Estimates for ideal, clean interfaces

| Compound | Functional | Remark | Interfacial work of separation [J/m²] |
|---|---|---|---|
| P2₁3 RuSi(100)/F4̄3m BN(110) | ML-predicted r2SCAN+rVV10 | - | 1.4 |
| P6/mmm YB₂(101̄1)/P2/c ScTaO₄(110) | ML-predicted r2SCAN+rVV10 | this method failed a lab check: work of separation | 1.4 |
| P3₁21 GeO₂(101̄0)/P4₂/mnm MnF₂(100) | ML-predicted r2SCAN+rVV10 | - | 1.4 |
| P4₂/mnm IrO₂(100)/F4̄3m ErNiSb(110) | ML-predicted r2SCAN+rVV10 | this method failed a lab check: work of separation | 3.4 |
| I4/m Nb5Se4(100) on P-62m Pd2Si(10-10) | ML-predicted r2SCAN+rVV10 | - | 1.1 |
| Fd3̄m LiZn(100)/Fm3̄m KF(100) | ML-predicted r2SCAN+rVV10 | this method failed a lab check: work of separation | 0.4 |
| I4/mmm MoSi2(101) on Pnma GdGaO3(100) | ML-predicted r2SCAN+rVV10 | this method failed a lab check: work of separation | 1.5 |
| Pnnm CuSe₂(001)/Pmn2₁ Cu₂CdSiS₄(010) | ML-predicted r2SCAN+rVV10 | this method failed a lab check: work of separation | 0.6 |
| Fm3̄m Ni(100)/R3̄m NiCl₂(0001) | ML-predicted r2SCAN+rVV10 | this method failed a lab check: work of separation | 0.4 |
| Pnma Ir₂Si(010)/Pm3̄m PdCu₃(110) | ML-predicted r2SCAN+rVV10 | - | 3.6 |
| Fm3̄m ZrO₂(111)/R3̄m KPrO₂(0001) | ML-predicted r2SCAN+rVV10 | - | 0.5 |
| Fm3̄m TiC(100)/P4/mmm Sr₂Nb₅O₉(001) | ML-predicted r2SCAN+rVV10 | - | 2.4 |
| Pnma Ru2Si(001) on P63/mmc Pt2B(0001) | ML-predicted r2SCAN+rVV10 | - | 3.6 |
| P4₂/mnm CrO₂(101)/P6̄2m TaN(101̄0) | ML-predicted r2SCAN+rVV10 | - | 3.8 |
| Pm-3m FeNi3(110) on P41212 TeO2(110) | ML-predicted r2SCAN+rVV10 | this method failed a lab check: work of separation | 2.3 |
| C2/c BiO₂(100)/Fddd BaAu₂P₄(001) | ML-predicted r2SCAN+rVV10 | - | 1.3 |
| R3̄m Ti₅Al₂C₃(0001)/I4/mmm WSi₂(110) | ML-predicted r2SCAN+rVV10 | - | 4.8 |
| F4̄3m NbFeSb(110)/Pnma BeAl₂O₄(100) | ML-predicted r2SCAN+rVV10 | - | 1.4 |
| Ag(111) on Nb-ended Nb2AlC(0001) (211 MAX structure) | ML-predicted r2SCAN+rVV10 | this method has passed no lab check, and failed one on pairs that react | 3.3 |
| P6₃/mmc Lu(101̄0)/P6₃/mmc La(0001) | ML-predicted r2SCAN+rVV10 | - | 2.1 |
| P63/mmc Mo2GaC(10-12) on I4/m CsAgO(110) | ML-predicted r2SCAN+rVV10 | this method failed a lab check: work of separation | 1.1 |
| Pm-3m HoRh(111) on Pm-3m YbPd(111) | ML-predicted r2SCAN+rVV10 | - | 3.4 |
| Fm-3m ScSb(100) on P42/mnm IrO2(100) | ML-predicted r2SCAN+rVV10 | - | 3.2 |
| Fd3̄m LiGa(111)/Pm3̄m NbRh₃(110) | ML-predicted r2SCAN+rVV10 | - | 3.4 |
| P6/mmm MgB₂(101̄1)/Pnma LaYO₃(001) | ML-predicted r2SCAN+rVV10 | this method failed a lab check: work of separation | 1.8 |
| TiN(001) bonded to Y-ended YB₂(112̄1) | ML-predicted r2SCAN+rVV10 | this method has passed no lab check, and failed one on pairs that react | 1.2 |
| P4/mmm CoPt(100) on Pnma SrHfO3(001) | ML-predicted r2SCAN+rVV10 | this method failed a lab check: work of separation | 1.5 |
| Fm3̄m YB₁₂(100)/I4̄2m Cu₂ZnGeS₄(001) | ML-predicted r2SCAN+rVV10 | this method failed a lab check: work of separation | 1.5 |
| I4₁/amd TiO₂(112)/P4̄3m Cu₃TaSe₄(100) | ML-predicted r2SCAN+rVV10 | - | 0.4 |
| Pm3̄m FeRh(111)/Fm3̄m NbN(100) | ML-predicted r2SCAN+rVV10 | - | 2.6 |
| AgMg(110) on KBr(110) (rock salt structure) | ML-predicted r2SCAN+rVV10 | this method failed a lab check: a work of adhesion's change between two substrates | 0.3 |
| Pm3̄m YAg(110)/Im3̄m Nb(111) | ML-predicted r2SCAN+rVV10 | - | 2.7 |